Estimated by a model fitted to DFT

At the ML-predicted HSE06 level, the Hf_Ga-F_i pair in hexagonal GaN shows a binding energy of the neutral pair of 3.55 eV.
At the ML-predicted HSE06 level, a complex of H at an interstitial site and one C atom in an interstitial position at nearest-neighbour separation in cubic Sc2O3 [Ia-3] shows a binding energy (positive if they attract) (between neutral defects) of 2.89 eV.
According to ML-HSE06, Te replacing an O atom beside Hf replacing a Zr atom in baddeleyite (ZrO2) has a fixed-charge binding energy for Hf_Zr(0) + Te_O(-2) → Hf_Zr–Te_O(-2) of 0.26 eV.
At the estimated HSE06 level, one Li atom in place of a host In atom with B on the Zn sublattice as its nearest neighbour in crystalline InGaZnO4, with Ga and Zn ordered in rows shows a charge-conserving binding energy for B_Zn(+1) + Li_In(-2) → B_Zn–Li_In(-1) of 0.8 eV.